Estimates, from a fitted model

Columns: ML-estimated bulk modulus [GPa]; ML-estimated enthalpy of formation from the elements [eV/atom]; ML-estimated volume per atom V₀ [Å³]
LiCuCl3 is 18.9 -1.27 20.1
HoMn2Pd2C is 129 -0.53 15.03
Al2Si0.935O4.2F1.8H0.408 is 150 -3.38 9.40
GeMo2C is 237 -0.16 12.93
Sm3Sb3TeO15 is 145 -2.43 13.30
Sm3YbO6 is 141 -3.81 15.23
CoTl3Se6 is 28.5 -0.29 26.3
Zr3AlCN is 168 -1.19 15.16
Ti0.504In0.336Te is 36.9 -0.67 27.2
BaNi0.08Mg0.92C2O6 is 69 -2.40 12.02
Rh4GeC4 is 213 0.04 11.44
In0.4312Al0.1078Nb3Te4 is 72 -0.53 25.0
In0.1Ga0.9PO4 is 41.8 -2.46 12.73
YCo2CO2 is 164 -1.53 11.39
Sn0.3In0.7Se is 41.7 -0.54 26.4
CsSb2 (C2/m) is 15.5 -0.41 42.7
K2O3 is 30.9 -1.09 17.85
Sn4Zr3O10 is 43.4 -2.63 16.36
AsTe2 is 34.3 -0.01 28.6
Gd2Mg3TiCo7 is 102 -0.19 15.88
Ag0.56Yb0.44 is 49.2 -0.33 24.9
MnSi3 is 143 -0.22 12.89
Ga0.88Zr0.1F3.12 is 29.5 -3.11 12.13
Al0.78Fe0.22O2H is 138 -2.34 8.10